MnNiCa2O6 (P312) was studied in ML-r²SCAN+U and HSE06, where its high-frequency dielectric constant ε∞ equals 4.8.
Within ML-r2SCAN meta-GGA, ZnSrPoO5 (C2/c) is found to have a high-frequency dielectric constant ε∞ of 4.6.
AlLiK2Cl6 (Fm-3m) was studied in ML-r2SCAN meta-GGA, where its high-frequency dielectric constant ε∞ equals 2.8.
Ga2CdSiAs4 (I-42m) was studied in ML-r2SCAN meta-GGA, where its electronic dielectric permittivity εel (r2SCAN meta-GGA) equals 12.
RuMg3S8 (P2/m) was studied in ML-r2SCAN meta-GGA, where its electronic dielectric permittivity εel (r2SCAN meta-GGA) equals 7.8.
Mo2WS6 (P-6m2) was studied in ML-r²SCAN and r²SCAN+rVV10, where its high-frequency dielectric constant ε∞ equals 11.
Within ML-HSE06 hybrid DFT, CaB2TeO6 (P-1) is found to have a high-frequency dielectric constant ε∞ of 3.5.
Zn3Cd3B8Pb6O24 (P63/m) was studied in ML-r2SCAN meta-GGA, where its electronic dielectric permittivity εel (r2SCAN meta-GGA) equals 4.1.
TiNb4O12 (P-4m2) was studied in ML-r2SCAN meta-GGA, where its high-frequency dielectric constant ε∞ equals 5.5.
Within ML-HSE06 hybrid DFT, Au2Rb8IBr2F3 (Cmcm) is found to have a high-frequency dielectric constant ε∞ of 2.9.
SnAg2SiTe4 (Fmm2) was studied in ML-r2SCAN meta-GGA, where its electronic dielectric permittivity εel (r2SCAN meta-GGA) equals 13.
Within ML-r²SCAN and HSE06, Ho2CF2 (P-3m1) is found to have a high-frequency dielectric constant ε∞ of 5.6.